Source of all values: a machine-learned model estimating the named method's output, not calculations or measurements. Some random noise has been added.

The predicted binding energy (neutral pair relative to its separate neutral parts, positive if bound) for the nearest-neighbour configuration of Bi occupying one S site and an extra Cu atom between lattice sites in ZnS, using estimated HSE06, is 2.8 eV.
The predicted pair binding energy (energy of the isolated neutral defects minus that of the neutral pair) for W at a site normally held by Al and a single N interstitial in adjacent positions in the AlN lattice, using estimated HSE06, is about 2.0 eV.
Evaluating the binding energy (drop in energy from two distant neutral defects to one neutral pair) for Zr at an interstitial site with Co on the Zn sublattice as its nearest neighbour in zinc-blende ZnTe with estimated HSE06 gives 1.99 eV.
Within estimated HSE06, the defect-pair binding energy for As substituting for S and an extra Zn atom between lattice sites on neighbouring sites in bulk 2H-MoS2 (remark: all defects neutral) comes to 1.52 eV.
For the pairing energy (isolated neutral defects minus neutral pair, positive if bound) for a complex of substitutional P on the O site and As on the O sublattice at nearest-neighbour separation in α-quartz SiO2, the estimated HSE06 value is 1.6 eV.
